Learned estimates of DFT results (not first-principles results):

amorphous SiO2/HfO2 with a mixed-oxide dipole layer (75% Gd, 25% Sc) by ML-r2SCAN (remark: a learned potential made the glass; this method failed a lab check; the HfO2 is largely crystalline) -> Vt shift -0.380 V
amorphous SiO2/HfO2 with a mixed-oxide dipole layer (50% Mg, 50% V) by ML-r2SCAN (remark: a learned potential made the glass; this method failed a lab check; the HfO2 is largely crystalline) -> Vt shift -0.202 V
amorphous SiO2/HfO2 with a mixed-oxide dipole layer (75% Nd, 25% Al) by ML-r2SCAN (remark: a learned potential made the glass; this method failed a lab check; the HfO2 is largely crystalline) -> Vt shift -0.455 V
amorphous SiO2/HfO2 with a mixed-oxide dipole layer (75% Sn, 25% Gd) by ML-r2SCAN (remark: a learned potential made the glass; this method failed a lab check; the HfO2 is largely crystalline) -> Vt shift -0.120 V
amorphous SiO2/HfO2 with a mixed-oxide dipole layer (50% Sc, 50% Ge) by ML-r2SCAN (remark: a learned potential made the glass; this method failed a lab check; the HfO2 is largely crystalline) -> Vt shift -0.084 V
amorphous SiO2/HfO2 with a mixed-oxide dipole layer (75% B, 25% Nd) by ML-r2SCAN (remark: a learned potential made the glass; this method failed a lab check; the HfO2 is largely crystalline) -> Vt shift -0.312 V
amorphous SiO2/HfO2 with an oxide layer of 50% Pa and 50% Tl, at 3.6×10¹⁴ cations/cm² by ML-r2SCAN (remark: a learned potential made the glass; this method failed a lab check; the HfO2 is largely crystalline) -> Vt shift -0.581 V
amorphous SiO2/HfO2 with a mixed-oxide dipole layer (75% Ta, 25% Sm) by ML-r2SCAN (remark: a learned potential made the glass; this method failed a lab check; the HfO2 is largely crystalline) -> Vt shift -0.194 V